Estimated by a model fitted to DFT

At the estimated r2SCAN+rVV10 level, CoSn (0001)/indium arsenide (100) (remark: this method failed a lab check: work of separation) shows a work of separation of 2.43 J/m².

At the estimated r2SCAN+rVV10 level, P3121 Te(10-10) on P4/nmm LaOF(001) shows a work of separation of 0.3 J/m².

At the estimated r2SCAN+rVV10 level, P42/m PdS(001) on Pmn21 Te2SO7(010) shows a work of separation of 0.24 J/m².

According to estimated r2SCAN+rVV10, TbHg (110)/silver indium selenide (101) (remark: this method failed a lab check: work of separation) has a work of separation of 1.78 J/m².

According to estimated r2SCAN+rVV10, hexagonal zinc sulfide (0001)A/barium fluoride (111) has a work of separation of 0.6 J/m².

At the estimated r2SCAN+rVV10 level, niobium (110) on TiSi-ended pentatitanium trisilicide (0001) (remark: this method has passed no lab check, and failed one on pairs that react) shows a work of separation of 3.99 J/m².

According to estimated r2SCAN+rVV10, NbIr (101)/tin (100) has a work of separation of 2.79 J/m².

At the estimated r2SCAN+rVV10 level, I41md NbAs(101) on Pbcn W2C(101) shows a work of separation of 4.05 J/m².

At the estimated r2SCAN+rVV10 level, Pm-3m YPt3(111) on P213 PtAl(111) shows a work of separation of 3.45 J/m².

According to estimated r2SCAN+rVV10, aluminum (111)/trinickel silicide (100) has a work of separation of 4.92 J/m².

According to estimated r2SCAN+rVV10, Pnnm Ti2Se(010) on P63/mmc PtSn(10-11) has a work of separation of 2.94 J/m².

According to estimated r2SCAN+rVV10, Cmcm ScGe2(021) on Fd-3m LiGa(111) has a work of separation of 1.36 J/m².

According to estimated r2SCAN+rVV10, silver subfluoride (01-11)/Ir3Ge7 (110) has a work of separation of 1.79 J/m².

At the estimated r2SCAN+rVV10 level, ZrRu (110)/Sr3BiN (110) (remark: this method failed a lab check: work of separation) shows a work of separation of 1.07 J/m².

At the estimated r2SCAN+rVV10 level, Ta2AlC (0001)/Zr2Ni (211) shows a work of separation of 4.6 J/m².

At the estimated r2SCAN+rVV10 level, Im-3m W(110) on I-42d CaGeN2(101) (remark: this method failed a lab check: work of separation) shows a work of separation of 2.33 J/m².

At the estimated r2SCAN+rVV10 level, yttrium monosilicide (001)/copper diselenide (001) shows a work of separation of 2.28 J/m².

According to estimated r2SCAN+rVV10, I-42m Cu2ZnGeSe4(101) on I-42d CuAlSe2(101) has a work of separation of 1.2 J/m².

At the estimated r2SCAN+rVV10 level, P63/mmc Hf(0001) on Fm-3m SrCl2(110) (remark: this method failed a lab check: work of separation) shows a work of separation of 0.76 J/m².

At the estimated r2SCAN+rVV10 level, copper gallium oxide (01-12)/Cs2HgO2 (001) shows a work of separation of 0.39 J/m².

According to estimated r2SCAN+rVV10, dizirconium silicide (001)/V3B4 (112) has a work of separation of 4.24 J/m².